Estimated by a model fitted to DFT

formula	space group	case	method	remark	result
θ-Al$_2$O$_3$	-	complex of Si at the Al position and Sr at the Al position ($\mathrm{Si_{Al}}$–$\mathrm{Sr_{Al}}$)	ML-predicted HSE06	shallow levels aren't counted	(2-/0) thermodynamic transition level above the valence band edge 6.48 eV
o-HfO$_2$	Pca2$_1$, #29	complex of Lu at the Hf position and a vacancy on the Hf sublattice ($\mathrm{Lu_{Hf}}$–$\mathrm{V_{Hf}}$)	ML-predicted HSE06	-	pairing energy for ($\mathrm{Lu_{Hf}}$-$\mathrm{V_{Hf}}$) (q = -3) formed from $\mathrm{Lu_{Hf}}$ (q = -1) + $\mathrm{V_{Hf}}$ (q = -2) (positive = bound) -0.08 eV